Estimated by a model fitted to DFT

At the ML-r²SCAN+rVV10 level, Ca3AsN(100) (Pnma) with a TaTe4(110) (P4/mcc) overlayer (remark: this method failed a lab check: work of separation) shows an interface separation energy of 0.9 J/m^2. According to ML-r²SCAN+rVV10, Im-3m Na(110) on P63/mmc Ru(10-10) has an interface separation energy of 1.8 J/m^2. At the ML-r²SCAN+rVV10 level, K(100) (Im-3m) with a TbHg(100) (Pm-3m) overlayer shows an interface separation energy of 0.8 J/m^2. According to ML-r²SCAN+rVV10, Th(100) (Fm-3m) with a Ta2B(001) (I4/mcm) overlayer has an interface separation energy of 3.2 J/m^2. At the ML-r²SCAN+rVV10 level, Fm-3m ThSe(100) on I4/mcm Mo5Si3(100) shows an interface separation energy of 2.8 J/m^2. At the ML-r²SCAN+rVV10 level, RhSi(100) (P213) with a MoSi2(001) (I4/mmm) overlayer shows an interface separation energy of 3.3 J/m^2. According to ML-r²SCAN+rVV10, MnTe(10-10) (P63/mmc) with an AgScO2(01-12) (R-3m) overlayer has an interface separation energy of 0.7 J/m^2. At the ML-r²SCAN+rVV10 level, Fm-3m Rh(111) on P-3m1 Ba3MgNb2O9(11-20) (remark: this method failed a lab check: work of separation) shows an interface separation energy of 1.5 J/m^2. According to ML-r²SCAN+rVV10, CsAu(110) (Pm-3m) with a Cu2ZnSiTe4(110) (I-42m) overlayer has an interface separation energy of 0.7 J/m^2. According to ML-r²SCAN+rVV10, MoP(10-11) (P-6m2) with a Ti(0001) (P63/mmc) overlayer has an interface separation energy of 4.8 J/m^2. According to ML-r²SCAN+rVV10, TeO3(11-20) (R-3c) with a VN(100) (Fm-3m) overlayer (remark: this method failed a lab check: work of separation) has an interface separation energy of 4.3 J/m^2. According to ML-r²SCAN+rVV10, I4/mmm Bi2O2Te(112) on Fd-3m Gd2Ti2O7(100) has an interface separation energy of 1 J/m^2. According to ML-r²SCAN+rVV10, SrCaSi(001) (Pnma) with a CaSnO3(0001) (R-3) overlayer has an interface separation energy of 1.1 J/m^2. According to ML-r²SCAN+rVV10, CdCN2(11-20) (R-3m) with a Pd4S(100) (P-421c) overlayer (remark: this method failed a lab check: work of separation) has an interface separation energy of 1.3 J/m^2. According to ML-r²SCAN+rVV10, ZnO(0001)B (P63mc) with a BAs(111)B (F-43m) overlayer has an interface separation energy of 2.6 J/m^2. At the ML-r²SCAN+rVV10 level, Sr2NBr(10-14) (R-3m) with a ScNi2(110) (Fd-3m) overlayer (remark: this method failed a lab check: work of separation) shows an interface separation energy of 1.6 J/m^2. According to ML-r²SCAN+rVV10, P42/mnm RuO2(101) on Im-3m Mo(110) has an interface separation energy of 4.5 J/m^2. According to ML-r²SCAN+rVV10, ZnGeN2(010) (Pna21) with a Ru4Si3(001) (Pnma) overlayer (remark: this method failed a lab check: work of separation) has an interface separation energy of 2.7 J/m^2. According to ML-r²SCAN+rVV10, Pm-3n V3Ge(100) on Pm-3n Mo3Ga(100) has an interface separation energy of 5 J/m^2. According to ML-r²SCAN+rVV10, Zr2Ni(101) (I4/mcm) with a LaNi2(100) (Fd-3m) overlayer has an interface separation energy of 3.2 J/m^2. At the ML-r²SCAN+rVV10 level, Os(0001) deposited on rutile-type RuO2(110) (remark: this method has passed no lab check, and failed one on pairs that react) shows a work of interfacial separation per unit area of 2.5 J/m^2. According to ML-r²SCAN+rVV10, Mo(100) (Im-3m) with a Sb2Te(0001) (P-3m1) overlayer has an interface separation energy of 3 J/m^2. According to ML-r²SCAN+rVV10, Im-3m Ta(110) on Pm-3m FeCo(110) has an interface separation energy of 5.2 J/m^2. According to ML-r²SCAN+rVV10, Ir(100) (Fm-3m) with a VB2(10-11) (P6/mmm) overlayer has an interface separation energy of 5.1 J/m^2. At the ML-r²SCAN+rVV10 level, ThNi2(0001) (P6/mmm) with a TaB2(0001) (P6/mmm) overlayer shows an interface separation energy of 5.2 J/m^2. According to ML-r²SCAN+rVV10, YSi2(10-10) (P6/mmm) with a NiS(02-21) (R3m) overlayer has an interface separation energy of 1.8 J/m^2. At the ML-r²SCAN+rVV10 level, GaSe(0001) (P63/mmc) with a Ni2Si(001) (Pnma) overlayer (remark: this method failed a lab check: work of separation) shows an interface separation energy of 0.7 J/m^2. At the ML-r²SCAN+rVV10 level, CoAsS(100) (Pca21) with a BaCu2O2(001) (I41/amd) overlayer shows an interface separation energy of 1.2 J/m^2. At the ML-r²SCAN+rVV10 level, YCu5(0001) (P6/mmm) with a Th(100) (Fm-3m) overlayer shows an interface separation energy of 2.7 J/m^2. According to ML-r²SCAN+rVV10, R-3c NdAlO3(10-14) on F-43m AlP(110) has an interface separation energy of 1.7 J/m^2. According to ML-r²SCAN+rVV10, SiGe(110) (F-43m) with a TaRu(101) (P4/mmm) overlayer (remark: this method failed a lab check: work of separation) has an interface separation energy of 3.7 J/m^2. According to ML-r²SCAN+rVV10, Ca2GeO4(100) (Pnma) with a CaH2(100) (Pnma) overlayer has an interface separation energy of 0.7 J/m^2.